Approximate values from a learned model (not simulated directly).

At the ML-r2SCAN meta-GGA level, Mn2Pt5Sc [Pmm2] shows a total DOS at the Fermi energy of 0.393 per eV per atom.

At the ML-r2SCAN meta-GGA level, O6RbSbSr3 [R-3c] shows an effective mass of holes in the a–b plane of 5.0 m0.

According to ML-r2SCAN meta-GGA, the (001) surface of Al3Ba3N5 [C2/c] has a position of filled surface states above the valence band edge of 0.168 eV.

According to ML-r2SCAN+U, the (100) surface of CuO6Se2Sr [Pnma] has a position of filled surface states above the valence band edge of 0.182 eV.

At the ML-r2SCAN meta-GGA level, F4Fr2Mg [Pbam] shows an energy separation to the next conduction band of 1.14 eV.

At the ML-r2SCAN meta-GGA level, Zn2InAl2 [P3m1] shows a solar absorptance of an opaque sample of 10.6 %.

At the ML-r2SCAN meta-GGA level, Th2RuSi3 [P6/mmm] shows a Young's modulus E of 168 GPa.

According to ML-r2SCAN+U shifted to the HSE06 gap, CuO16P4V3 [Pm] has a direct optical absorption coefficient α at λ = 589 nm of 8.4 per μm.

At the ML-r2SCAN meta-GGA level, Y4Pd3RuSi4 [P-4m2] shows a spin polarization at E_F of 16 %.

According to ML-r2SCAN meta-GGA, BrF4Rb [Immm] has a predicted volumetric deformation potential of the energy gap of 0.76 eV.

At the ML-r2SCAN meta-GGA level, As4FeO24Sc3Sr8 [P1] shows a minimum lattice thermal conductivity of 1.59 W/(m·K).

At the ML-r2SCAN meta-GGA level, Cd2O35Pm2Zn30 [P21/m] (calculated at 300 K) shows a median v_g of heat-carrying phonons of 2.49 km s⁻¹.

At the ML-r2SCAN+rVV10 level, the (110) surface of As4Sr3Te4 [Pmn21] shows an isotropic part of the surface stress tensor (positive for tension) of 0.33 N/m.

According to ML-r2SCAN+U, FeHfMgO12P3 [R3c] has a pressure coefficient of the band gap dE_g/dP of 36 meV/GPa.

At the ML-r2SCAN meta-GGA level, O6ScY3 [Cmc21] (calculated at 300 K) shows a frequency ω at which the normalized cumulative κ_L reaches 90% of 191 cm-1.

According to ML-r2SCAN meta-GGA, AlW2S6 [P42/mnm] has a Young's modulus E of 92 GPa.

According to ML-r2SCAN meta-GGA, Au3Ca4Mg2Rh12Sn9 [R-3m] has an rms Fermi velocity ⟨v_F²⟩^(1/2) of 4.27 ×10⁵ m/s.

At the ML-r2SCAN shifted to the HSE06 gap level, CuLa2NaO2Te2 [P-4m2] shows an ordinary refractive index at 589 nm of 2.72.

At the ML-r2SCAN+rVV10 with HSE06 band edges level, SmSF(001) (P4/nmm) on top of PbS(110) (Fm-3m), coincidence cell 2 (remark: 4f levels left out) shows a conduction-band edge of the film above that of the substrate of -0.09 eV.

At the ML-r2SCAN with spin–orbit coupling level, Li2InGaPo4 [I-4] shows a SOC-induced conduction-band spin splitting of 5.7 meV.

According to ML-r2SCAN meta-GGA, Ca4Ga6S13 [I-43m] has a max. polar LO freq. of 404 cm-1.

According to ML-r2SCAN meta-GGA, Al2Te3 [R-3c] has a lattice vibrational free energy at 200 K of -0.4 meV/atom.

At the ML-r2SCAN meta-GGA level, In3MgS4Sc [P-43m] (calculated at 300 K) shows a percentage contribution of tunneling to thermal conductivity of 27.5.

At the ML-r2SCAN+rVV10 level, HgCdTe2(100) (P-4m2) [zincblende (110)] deposited on BN(0001) (P63/mmc) shows a shortest interatomic distance across the interface of 3.55 Å.